Approximate values from a learned model.

orthorhombic InSeI [Pbca, no. 61], evaluated at temperature T = 300 K by ML-r2SCAN+rVV10 → κL,c 0.45 W m-1 K-1
rhombohedral CaPo2WO6 [R3, no. 146], evaluated at temperature T = 300 K by ML-r2SCAN → κL,c 1.76 W m-1 K-1
hexagonal ZnCs2O4 [P6_3/mmc, no. 194], evaluated at temperature T = 300 K by ML-r2SCAN → κL,c 1.47 W m-1 K-1
V2O5 [Fdd2], at 300 K by ML-r2SCAN → κL,c 0.85 W m-1 K-1
tetragonal ZrCu4Te4 [I-42m, no. 121], evaluated at temperature T = 300 K by ML-r2SCAN → κL,c 3.15 W m-1 K-1
trigonal ThYSbO6 [P312, no. 149], evaluated at temperature T = 300 K by ML-r2SCAN → κL,c 7.7 W m-1 K-1
orthorhombic Ga3AsS3 [P222_1, no. 17], evaluated at temperature T = 300 K by ML-r2SCAN+rVV10 → κL,c 9.0 W m-1 K-1
orthorhombic Sr2OSe [Cmc2_1, no. 36], evaluated at temperature T = 300 K by ML-r2SCAN → κL,c 2.94 W m-1 K-1